Q: What does ML-r2SCAN+rVV10 give for amorphous Ni68Sr32 oxynitride with 15% N (remark: a learned potential made the glass)?
A: The Young's modulus (Y) is 67 GPa.

Task: estimate the ML-r2SCAN+rVV10 result for non-crystalline Y17.6La12Al10.4O60 (remark: a learned potential made the glass).
Answer: Young's modulus (Y) 100 GPa

Q: What does ML-DFT (r2SCAN) give for a-FeHfB (atomic ratio Fe:Hf:B = 71:11:18) (remark: a learned potential made the glass; the modulus is about 15% above a fully relaxed glass's)?
A: The Young's modulus (Y) is 156 GPa.

Task: estimate the ML-r2SCAN+rVV10 result for non-crystalline AlGeSiSe (atomic ratio Al:Ge:Si:Se = 35:6:6:53) (remark: a learned potential made the glass).
Answer: Young's modulus (Y) 41.1 GPa

Q: What does ML-r2SCAN+rVV10 give for non-crystalline Zn–Ge–O (37 at.% Zn, 8.7 at.% Ge and 54.3 at.% O) (remark: a learned potential made the glass)?
A: The Young's modulus (Y) is 85 GPa.

Q: What does ML-r2SCAN+rVV10 give for non-crystalline AlAsTeSe (atomic ratio Al:As:Te:Se = 19:26:32:23) (remark: a learned potential made the glass)?
A: The Young's modulus (Y) is 24.2 GPa.

Q: What does ML-DFT (r2SCAN) give for non-crystalline CoNiB (atomic ratio Co:Ni:B = 33:5:62) (remark: a learned potential made the glass; the modulus is about 15% above a fully relaxed glass's)?
A: The Young's modulus (Y) is 227 GPa.

Q: What does ML-r2SCAN+rVV10 give for non-crystalline TeSH (atomic ratio Te:S:H = 55:29:16) (remark: a learned potential made the glass)?
A: The Young's modulus (Y) is 19.0 GPa.

Task: estimate the ML-r2SCAN+rVV10 result for amorphous Si83Ca17 oxynitride with 52% N (remark: a learned potential made the glass).
Answer: Young's modulus (Y) 139 GPa

Q: What does ML-r2SCAN+rVV10 give for non-crystalline GeSbS (atomic ratio Ge:Sb:S = 32:30:38) (remark: a learned potential made the glass)?
A: The Young's modulus (Y) is 32.5 GPa.

Task: estimate the ML-r2SCAN+rVV10 result for amorphous Pb64Bi16W11Nb9 oxide (remark: a learned potential made the glass).
Answer: Young's modulus (Y) 31.7 GPa

Q: What does ML-r2SCAN+rVV10 give for non-crystalline Y–Mg–O (36.4 at.% Y, 4.5 at.% Mg and 59.1 at.% O) (remark: a learned potential made the glass)?
A: The Young's modulus (Y) is 111 GPa.

Q: What does ML-r2SCAN+rVV10 give for non-crystalline KGeSe (atomic ratio K:Ge:Se = 14:20:66) (remark: a learned potential made the glass)?
A: The Young's modulus (Y) is 14.7 GPa.

Q: What does ML-r2SCAN+rVV10 give for non-crystalline Zr–Al–O (29.9 at.% Zr, 4.1 at.% Al and 66 at.% O) (remark: a learned potential made the glass)?
A: The Young's modulus (Y) is 142 GPa.

Task: estimate the ML-r2SCAN+rVV10 result for amorphous In41Hf34Cr25 oxynitride with 45% N (remark: a learned potential made the glass).
Answer: Young's modulus (Y) 123 GPa

Q: What does ML-r2SCAN+rVV10 give for non-crystalline Al–Te–O (21 at.% Al, 15.8 at.% Te and 63.2 at.% O) (remark: a learned potential made the glass)?
A: The Young's modulus (Y) is 78 GPa.

Q: What does ML-r2SCAN+rVV10 give for non-crystalline Zn–Al–In–O (37 at.% Zn, 7.6 at.% Al, 2.8 at.% In and 52.6 at.% O) (remark: a learned potential made the glass)?
A: The Young's modulus (Y) is 95 GPa.

Task: estimate the ML-r2SCAN+rVV10 result for non-crystalline SiC0.493 (2.116 g/cc) (remark: a learned potential made the glass).
Answer: Young's modulus (Y) 113 GPa

Task: estimate the ML-r2SCAN+rVV10 result for amorphous Sb49Al22Si17In12 oxide (remark: a learned potential made the glass).
Answer: Young's modulus (Y) 91 GPa

Q: What does ML-r2SCAN+rVV10 give for non-crystalline GeSbTeSe (atomic ratio Ge:Sb:Te:Se = 38:14:33:15) (remark: a learned potential made the glass)?
A: The Young's modulus (Y) is 27.9 GPa.

Q: What does ML-r2SCAN+rVV10 give for non-crystalline GeSbTeS (atomic ratio Ge:Sb:Te:S = 32:4:56:8) (remark: a learned potential made the glass)?
A: The Young's modulus (Y) is 22.6 GPa.

Q: What does ML-r2SCAN+rVV10 give for amorphous Ge50S29Te14Se7 (remark: a learned potential made the glass)?
A: The Young's modulus (Y) is 32.6 GPa.

Task: estimate the ML-r2SCAN+rVV10 result for non-crystalline Si–La–O–N (27.4 at.% Si, 7.7 at.% La, 61.6 at.% O and 3.2 at.% N) (remark: a learned potential made the glass).
Answer: Young's modulus (Y) 73 GPa

Q: What does ML-DFT (r2SCAN) give for a-CoNb (atomic ratio Co:Nb = 95:5) (remark: a learned potential made the glass; the modulus is about 15% above a fully relaxed glass's)?
A: The Young's modulus (Y) is 161 GPa.

Q: What does ML-r2SCAN+rVV10 give for non-crystalline AsSbTe (atomic ratio As:Sb:Te = 37:8:55) (remark: a learned potential made the glass)?
A: The Young's modulus (Y) is 20.0 GPa.

Task: estimate the ML-r2SCAN+rVV10 result for non-crystalline Zr–Sn–Al–P–O–N (23.8 at.% Zr, 8.2 at.% Sn, 3.3 at.% Al, 1.9 at.% P, 41.5 at.% O and 21.4 at.% N) (remark: a learned potential made the glass).
Answer: Young's modulus (Y) 138 GPa

Task: estimate the ML-r2SCAN+rVV10 result for non-crystalline PbFeSbTe (atomic ratio Pb:Fe:Sb:Te = 24:23:22:31) (remark: a learned potential made the glass).
Answer: Young's modulus (Y) 31.1 GPa

Q: What does ML-r2SCAN+rVV10 give for non-crystalline Zr–Ti–La–Hf–O (16.4 at.% Zr, 8.2 at.% Ti, 5.5 at.% La, 4.1 at.% Hf and 65.8 at.% O) (remark: a learned potential made the glass)?
A: The Young's modulus (Y) is 124 GPa.

Task: estimate the ML-r2SCAN+rVV10 result for non-crystalline Al–Ti–Ta–O (19 at.% Al, 12.9 at.% Ti, 3.9 at.% Ta and 64.2 at.% O) (remark: a learned potential made the glass).
Answer: Young's modulus (Y) 138 GPa

Q: What does ML-r2SCAN+rVV10 give for non-crystalline GeAsTeSe (atomic ratio Ge:As:Te:Se = 19:13:59:9) (remark: a learned potential made the glass)?
A: The Young's modulus (Y) is 19.2 GPa.

Q: What does ML-r2SCAN+rVV10 give for amorphous Hf45Al38Zr17 oxide (remark: a learned potential made the glass)?
A: The Young's modulus (Y) is 151 GPa.

Task: estimate the ML-r2SCAN+rVV10 result for non-crystalline Sn–Ga–Zn–Al–O (14.6 at.% Sn, 14.2 at.% Ga, 6.5 at.% Zn, 3.1 at.% Al and 61.6 at.% O) (remark: a learned potential made the glass).
Answer: Young's modulus (Y) 124 GPa